{"compound": "LaCoCuSn2 intermetallic", "space_group": "I-4m2, tetragonal", "method": "ML-r²SCAN", "formation energy [eV per atom]": -0.39}
{"compound": "P63/mmc GaS(0001) on Pm-3m PdCu3(100)", "method": "ML-r²SCAN+rVV10", "remark": "this method failed a lab check", "work of separation [J/m²]": 1.02}
{"compound": "barium calcium antimonide Ba2Ca3Sb4", "space_group": "P21/c, monoclinic", "method": "ML-r²SCAN+rVV10", "hole mass [m_e]": 0.70}
{"compound": "AcHAt2", "space_group": "R3m, rhombohedral", "method": "ML-HSE06", "estimated band gap [eV]": 3.75}
{"compound": "ZrS2FBr", "space_group": "P-1, triclinic", "method": "ML-r²SCAN+rVV10", "hole mass [m_e]": 2.24}
{"compound": "monolayer ZrSe2 on a PtTe electrode", "method": "ML-r²SCAN+rVV10", "unrelaxed work of separation [J/m²]": 0.30}
{"compound": "rubidium calcium hydride Rb2Ca3H8", "space_group": "C2/m, monoclinic", "system": "(31-1) surface", "method": "ML-r²SCAN", "ionization energy [eV]": 4.65}
{"compound": "nickel zirconium silicide Ni2ZrSi", "space_group": "P63/mmc, hexagonal", "method": "ML-r²SCAN", "plasma frequency [eV]": 3.66}